Learned estimates of DFT results for real and hypothetical materials (not calculations):

a (010)-oriented Ga2HfO surface in Cmmm was studied in ML-r2SCAN, where its work function equals 4.38 eV.
A neutral Na monovacancy in NaIrSn2 in Cmcm (Na-rich) was studied in ML-r2SCAN, where its formation energy equals 1.02 eV.
Within ML-r2SCAN, the (101) surface of SrGe2B2O8 in Pnma (from the bulk band edges) is found to have an ionization potential of 7.12 eV.
Within ML-r²SCAN with HSE06 band edges, ZrRuSi on InGaAs2(001) (remark: this method failed a lab check) is found to have an electron barrier of -0.10 eV.
BaGaAgSe3 in Cmcm was studied in ML-r²SCAN+rVV10 (remark: without LO-TO splitting), where its highest zone-center phonon frequency equals 238 cm⁻¹.
KBa2YIr4 in Fm-3m was studied in ML-r2SCAN, where its shear modulus equals 24.1 GPa.
The (11-20) surface of In2AsP in R3m (from the bulk band edges) was studied in ML-r²SCAN+rVV10, where its ionization potential equals 5.16 eV.
Within ML-HSE06, HfIn4Te4S5 in Ima2 is found to have an estimated band gap of 1.16 eV.
PtInSn3 in C2/m was studied in ML-r2SCAN, where its plasma frequency equals 4.43 eV.
Within ML-r²SCAN and r²SCAN+rVV10, Tl2CrS4 in I-42m is found to have an electronic permittivity of 8.01.
Ba4MgTi5O15 in P4/mmm was studied in ML-r2SCAN, where its formation energy equals -3.35 eV per atom.
Ba2CrNbO6 in R-3m was studied in ML-HSE06, where its estimated band gap equals 3.53 eV.